Rough figures, taken from calculations and perturbed at random

approximate HSE06 gives a vacant Al site beside Hf in place of one Al atom in θ-Al2O3 a -1/-2 ionization level above the VBM of 2.22 eV.
approximate HSE06 gives an interstitial Li atom in the first coordination shell of Sr occupying one Hf site in monoclinic HfO2 [P21/c] (remark: the host may rearrange around Sr_Hf–Li_i(+2); a lower state of Sr_Hf–Li_i(+2) may be missing; the host may rearrange around Sr_Hf–Li_i(+1)) a position of the +2/+1 level above the VBM of 0.42 eV.